an ML model of a dielectric-dependent hybrid + spin-orbit coupling predicts that BaZr0.25Hf0.75O3/LaAlO3 on YInO3(001) (remark: this method failed a lab check) has an electron barrier from the first layer into the second layer of 0.11 eV. ML-r2SCAN gives amorphous SiO2/HfO2 with an oxide layer of 75% Th and 25% B (remark: a learned potential made the glass; this method failed a lab check; the HfO2 is largely crystalline) a ΔV_th of -0.379 V. ML-DD-r²SCANH with spin-orbit coupling gives Ho2H2SeS (#187) (remark: 4f levels left out) an estimated bandgap of 2.89 eV. an ML model of the study of adsorption in HSE06+D4 (starting from r²SCAN's structures) predicts that the (0001) face of CaCo2Ge2 (#164) has a HSE06+D4 adsorption energy of oxygen of -1.10 eV. ML-r²SCAN with HSE06 band edges gives GaN (0001) contacted by Ta3B4 (remark: this method failed a lab check) a φ_Bn of 1.34 eV. ML-HSE06 on a learned potential's paths gives Se_i diffusion in Cd4TeSe3 (#215) (path: the easiest) a migration energy ΔE_m of 0.47 eV. an ML model of a dielectric-dependent hybrid + spin-orbit coupling predicts that SrSnO3/PbHfO3 on BiScO3(001) (remark: this method failed a lab check) has an electron barrier from the first layer into the second layer of 0.46 eV. ML-r²SCAN with HSE06 band edges gives S_As in Ti2RhIrAs2 (#6) (in the growth that favours it most) (remark: further charges may be stable) a defect formation energy with E_F halfway between the VBM and CBM of 1.68 eV. ML-r²SCAN+rVV10 with HSE06 band edges gives the YTaO4 (−111)–Ta (110) interface a φ_Bn of 1.53 eV. ML-r²SCAN+rVV10 predicts that an orthorhombic PtGe (001)/α-Ge3N4 (10-10) stack (remark: this method failed a lab check) has a work of separation of 2.20 J/m^2. ML-r²SCAN+U predicts that the (01-1) face of Ca2FeTeO6 (#2) (from the bulk band edges) has a valence band maximum below the vacuum level of 3.95 eV. ML-r²SCAN with hybrid band edges gives the a-Al0.5Si0.5N1.17/GaAs interface (remark: a learned potential made the glass; this method failed a lab check) an electron barrier from the semiconductor into the insulator of 1.64 eV. ML-r²SCAN+rVV10 predicts that a chalcopyrite MgGeAs2 (001)/trigonal La2O2Se (0001) stack (remark: this method failed a lab check) has a work of separation of 0.87 J/m^2. ML-r2SCAN gives PrBi2O4Br (P4/mmm) a static dielectric constant ε_0 of 29.8. ML-r2SCAN predicts that Li2CeN2 (#164) has an estimated bandgap of 1.71 eV. ML-r²SCAN+rVV10 with HSE06 band edges predicts that 1L-MoS2/Cu3Au (111) (remark: this method failed a lab check) has a φ_Bn of 0.50 eV.